{"compound": "Ba2PaS6Tl3", "space_group": "C2/m", "system": "T/K = 300", "method": "ML-r2SCAN+rVV10", "isotopically pure lattice thermal conductivity [W/(m K)]": 0.83}
{"compound": "Ba3Cd3S8Zn2", "space_group": "R3m", "system": "temperature: 300", "method": "ML-r2SCAN+rVV10", "direction-averaged phonon thermal conductivity of the isotopically pure crystal at 300 K from the Boltzmann transport equation with r2SCAN [W/(m K)]": 1.29}
{"compound": "Cd3S2Te", "space_group": "Fdd2", "method": "ML-r2SCAN+rVV10", "direction-averaged phonon thermal conductivity of the isotopically pure crystal at 300 K from the Boltzmann transport equation with r2SCAN [W/(m K)]": 2.71}
{"compound": "GaLu5S9", "space_group": "P21", "system": "T/K = 300", "method": "ML-r2SCAN+rVV10", "isotopically pure lattice thermal conductivity [W/(m K)]": 2.70}
{"compound": "Ca18Mg12Sb10As5P5", "space_group": "Pnna", "system": "at 300 K", "method": "ML-r2SCAN+rVV10", "isotopically pure lattice thermal conductivity [W/(m K)]": 1.92}
{"compound": "SbAsS3", "space_group": "Pnma", "system": "temperature: 300", "method": "ML-r2SCAN+rVV10", "direction-averaged phonon thermal conductivity of the isotopically pure crystal at 300 K from the Boltzmann transport equation with r2SCAN [W/(m K)]": 1.29}
{"compound": "Ag3As2Na3S6", "space_group": "P4/m", "system": "T/K = 300", "method": "ML-r2SCAN+rVV10", "isotopically pure lattice thermal conductivity [W/(m K)]": 0.48}
{"compound": "Ge7P16Sn", "space_group": "C2", "system": "temperature: 300", "method": "ML-DFT-r2SCAN", "direction-averaged phonon thermal conductivity of the isotopically pure crystal at 300 K from the Boltzmann transport equation with r2SCAN [W/(m K)]": 10.1}
{"compound": "S3Se3Tm4", "space_group": "I213", "system": "T/K = 300", "method": "ML-r2SCAN+rVV10", "isotopically pure lattice thermal conductivity [W/(m K)]": 2.42}
{"compound": "Cl6KNaSn2", "space_group": "R3", "method": "ML-r2SCAN+rVV10", "direction-averaged phonon thermal conductivity of the isotopically pure crystal at 300 K from the Boltzmann transport equation with r2SCAN [W/(m K)]": 0.42}
{"compound": "AgO5SnV", "space_group": "C2/c", "system": "T/K = 300", "method": "ML-DFT-r2SCAN", "isotopically pure lattice thermal conductivity [W/(m K)]": 1.44}
{"compound": "Ca3Al4O9", "space_group": "R3", "method": "ML-DFT-r2SCAN", "direction-averaged phonon thermal conductivity of the isotopically pure crystal at 300 K from the Boltzmann transport equation with r2SCAN [W/(m K)]": 2.92}
{"compound": "LaCoO3 (lanthanum cobalt oxide)", "space_group": "Pnma", "method": "ML-DFT-r2SCAN", "direction-averaged phonon thermal conductivity of the isotopically pure crystal at 300 K from the Boltzmann transport equation with r2SCAN [W/(m K)]": 5.2}
{"compound": "In2Se5Y2", "space_group": "P-3m1", "system": "temperature: 300", "method": "ML-r2SCAN+rVV10", "direction-averaged phonon thermal conductivity of the isotopically pure crystal at 300 K from the Boltzmann transport equation with r2SCAN [W/(m K)]": 4.1}
{"compound": "Ga3N4Tl", "space_group": "P42/mnm", "method": "ML-DFT-r2SCAN", "direction-averaged phonon thermal conductivity of the isotopically pure crystal at 300 K from the Boltzmann transport equation with r2SCAN [W/(m K)]": 42}
{"compound": "CdS5Zn4", "space_group": "I-4", "system": "temperature: 300", "method": "ML-DFT-r2SCAN", "direction-averaged phonon thermal conductivity of the isotopically pure crystal at 300 K from the Boltzmann transport equation with r2SCAN [W/(m K)]": 14.8}
{"compound": "Ra5SeTi4S15", "space_group": "Cmm2", "system": "at 300 K", "method": "ML-DFT-r2SCAN", "isotopically pure lattice thermal conductivity [W/(m K)]": 0.93}
{"compound": "B3O12Y5", "space_group": "I-43m", "system": "T/K = 300", "method": "ML-DFT-r2SCAN", "isotopically pure lattice thermal conductivity [W/(m K)]": 3.01}
{"compound": "B8O21Te3W8", "space_group": "P2/m", "system": "T/K = 300", "method": "ML-r2SCAN+U", "isotopically pure lattice thermal conductivity [W/(m K)]": 16.4}
{"compound": "ScFe2BCl6F6", "space_group": "P1", "system": "at 300 K", "method": "ML-r2SCAN+U", "isotopically pure lattice thermal conductivity [W/(m K)]": 1.03}
{"compound": "Ba2Mg3S16Si4Sr2Tl2", "space_group": "I-42d", "system": "temperature: 300", "method": "ML-DFT-r2SCAN", "direction-averaged phonon thermal conductivity of the isotopically pure crystal at 300 K from the Boltzmann transport equation with r2SCAN [W/(m K)]": 0.46}
{"compound": "Al7N8Sc", "space_group": "Cm", "system": "T/K = 300", "method": "ML-DFT-r2SCAN", "isotopically pure lattice thermal conductivity [W/(m K)]": 103}
{"compound": "CdGaSb3", "space_group": "Pna21", "method": "ML-DFT-r2SCAN", "direction-averaged phonon thermal conductivity of the isotopically pure crystal at 300 K from the Boltzmann transport equation with r2SCAN [W/(m K)]": 2.70}
{"compound": "In3KLa2O18Sr6", "space_group": "Cmm2", "system": "T/K = 300", "method": "ML-r2SCAN+U", "isotopically pure lattice thermal conductivity [W/(m K)]": 1.83}
{"compound": "BLaSe3", "space_group": "Pna21", "method": "ML-r2SCAN+rVV10", "direction-averaged phonon thermal conductivity of the isotopically pure crystal at 300 K from the Boltzmann transport equation with r2SCAN [W/(m K)]": 1.15}
{"compound": "HfK2Lu2O6", "space_group": "C2/m", "method": "ML-DFT-r2SCAN", "direction-averaged phonon thermal conductivity of the isotopically pure crystal at 300 K from the Boltzmann transport equation with r2SCAN [W/(m K)]": 5.7}
{"compound": "KPaPtSe3", "space_group": "Cmcm", "method": "ML-r2SCAN+rVV10", "direction-averaged phonon thermal conductivity of the isotopically pure crystal at 300 K from the Boltzmann transport equation with r2SCAN [W/(m K)]": 1.15}
{"compound": "CsGe2I5", "space_group": "Cmmm", "system": "at 300 K", "method": "ML-r2SCAN+rVV10", "isotopically pure lattice thermal conductivity [W/(m K)]": 0.53}
{"compound": "Au3B2Cu3Ga4O12", "space_group": "I4mm", "system": "temperature: 300", "method": "ML-DFT-r2SCAN", "direction-averaged phonon thermal conductivity of the isotopically pure crystal at 300 K from the Boltzmann transport equation with r2SCAN [W/(m K)]": 3.03}
{"compound": "Cd21Pb3S16Se32", "space_group": "P-4", "method": "ML-r2SCAN+rVV10", "direction-averaged phonon thermal conductivity of the isotopically pure crystal at 300 K from the Boltzmann transport equation with r2SCAN [W/(m K)]": 0.77}
{"compound": "TiZr3O8", "space_group": "I-42m", "system": "at 300 K", "method": "ML-DFT-r2SCAN", "isotopically pure lattice thermal conductivity [W/(m K)]": 3.4}
{"compound": "GeHf2O8Ti", "space_group": "I-4", "system": "temperature: 300", "method": "ML-DFT-r2SCAN", "direction-averaged phonon thermal conductivity of the isotopically pure crystal at 300 K from the Boltzmann transport equation with r2SCAN [W/(m K)]": 5.3}